# Estimates from a network trained on simulations for known or invented materials

The (10-12) facet of Y7Te2Se6 (P6_3/mmc) was studied in ML-RPBE, where its adsorption energy of H by RPBE equals -0.80 eV. amorphous Al46Hf37Bi17 oxide was studied in ML-r2SCAN meta-GGA (remark: a learned potential made the glass), where its static dielectric constant equals 15.8. glassy In21Sb10Se13Te56 was studied in ML-r²SCAN with HSE06's shift (remark: a learned potential made the glass; this method failed a lab check), where its estimated Tauc gap equals 0.82 eV. Ba3Y2Cu2GeO10 (C2/m) was studied in ML-r2SCAN meta-GGA, where its mean linear thermal expansion at 300 K equals 11.2 ppm/K.